Surrogate-model predictions

- Fd-3m ScNi2(110) on Fm-3m KBr(100): ML-predicted r²SCAN+rVV10 (remark: this method failed a lab check: work of separation) work of separation 0.65 J m-2
- P6/mmm YSi2(11-20) on P4/mbm Nb3Si2(100): ML-predicted r²SCAN+rVV10 work of separation 2.61 J m-2